Machine-learning estimates, not calculations

a film of Sn (110) (I4_1/amd) on YAg (110) (Pm-3m) was studied in surrogate r2SCAN+rVV10, where its work of separation equals 2.07 J/m².